Predictions of a model fitted to DFT for known or invented materials

ML-HSE06 run on LaAlN2 [P2_1/c] finished: predicted direct gap E_g,dir with spin-orbit coupling included = 3.39 eV
ML-HSE06 run on CaSn(SeO4)3 [P6_3/m] finished: predicted direct gap E_g,dir with spin-orbit coupling included = 5.04 eV
ML-HSE06 run on K2ZnS2 [Ibam] finished: predicted direct gap E_g,dir with spin-orbit coupling included = 3.85 eV
ML-HSE06 run on WNI3 [P-1] finished: predicted direct gap E_g,dir with spin-orbit coupling included = 1.06 eV
ML-r2SCAN run on Na2H2Se [C2/c] finished: predicted direct gap E_g,dir with spin-orbit coupling included = 3.71 eV
ML-HSE06 run on Na2Ag2ThS4 [C2/m] finished: predicted direct gap E_g,dir with spin-orbit coupling included = 2.51 eV
ML-r2SCAN run on CsLuScHgTe2O5 [P1] finished: predicted direct gap E_g,dir with spin-orbit coupling included = 1.02 eV
ML-r2SCAN run on RbKCuO2 [I4mm] finished: predicted direct gap E_g,dir with spin-orbit coupling included = 1.02 eV
ML-HSE06 run on NaLiBeF4 [Pnma] finished: predicted direct gap E_g,dir with spin-orbit coupling included = 9.07 eV
ML-r2SCAN+rVV10 run on C13H12Cl2Mg4OPb [P-1] finished: predicted direct gap E_g,dir with spin-orbit coupling included = 3.01 eV
ML-GW (G0W0@r2SCAN) run on Zn2Ir3Se8 [C2/c] finished: predicted direct gap E_g,dir with spin-orbit coupling included = 0.93 eV
ML-HSE06 run on Ca3HfZr2Sc6N12 [I4mm] finished: predicted direct gap E_g,dir with spin-orbit coupling included = 1.12 eV
ML-r2SCAN+rVV10 run on Cs2SiI4 [I4/mmm] finished: predicted direct gap E_g,dir with spin-orbit coupling included = 0.87 eV
ML-r2SCAN+rVV10 run on KCaHF2 [Pnma] finished: predicted direct gap E_g,dir with spin-orbit coupling included = 5.38 eV
ML-r2SCAN+rVV10 run on Sb(BH3)(N3)2 [P-1] finished: predicted direct gap E_g,dir with spin-orbit coupling included = 2.71 eV
ML-HSE06 run on K2RaS2 [R-3m] finished: predicted direct gap E_g,dir with spin-orbit coupling included = 3.48 eV
ML-r2SCAN+rVV10 run on CsRb7Ca8Br21Cl3 [P212121] finished: predicted direct gap E_g,dir with spin-orbit coupling included = 4.81 eV
ML-r2SCAN run on LiMg2AlS4 [Pm] finished: predicted direct gap E_g,dir with spin-orbit coupling included = 3.11 eV
ML-r2SCAN+rVV10 run on BaSeS [P2_1/c] finished: predicted direct gap E_g,dir with spin-orbit coupling included = 1.49 eV
ML-r2SCAN+rVV10 run on AgRb4Cl5 [Immm] finished: predicted direct gap E_g,dir with spin-orbit coupling included = 3.38 eV
ML-HSE06 run on K2CeAg2Se4 [C2/m] finished: predicted direct gap E_g,dir with spin-orbit coupling included = 1.19 eV
ML-HSE06 run on SrZnO2 [P21/c] finished: predicted direct gap E_g,dir with spin-orbit coupling included = 3.71 eV
ML-HSE06 run on GaSbTe2 [Pnma] finished: predicted direct gap E_g,dir with spin-orbit coupling included = 0.85 eV
ML-r2SCAN run on Th2(SiN2)N2 [I4/mmm] finished: predicted direct gap E_g,dir with spin-orbit coupling included = 1.25 eV
ML-HSE06 run on Ca4SrS5 [I4/mmm] finished: predicted direct gap E_g,dir with spin-orbit coupling included = 3.51 eV
ML-r2SCAN+rVV10 run on NiAsSe3 [C2/m] finished: predicted direct gap E_g,dir with spin-orbit coupling included = 0.77 eV
ML-r2SCAN+rVV10 run on BaCaGeSe4 [Ama2] finished: predicted direct gap E_g,dir with spin-orbit coupling included = 2.07 eV
ML-HSE06 run on KPt2O3 [R-3m] finished: predicted direct gap E_g,dir with spin-orbit coupling included = 2.09 eV
ML-HSE06 run on HgPt(PO4)2 [C2/m] finished: predicted direct gap E_g,dir with spin-orbit coupling included = 3.45 eV
ML-HSE06 run on Fr2Cs2Rb3Na3I10 [C2/m] finished: predicted direct gap E_g,dir with spin-orbit coupling included = 4.18 eV
ML-HSE06 run on K2RbY6Lu3Te10Se5 [P-1] finished: predicted direct gap E_g,dir with spin-orbit coupling included = 1.90 eV
ML-HSE06 run on C5H5BBrNO2 [P-1] finished: predicted direct gap E_g,dir with spin-orbit coupling included = 4.32 eV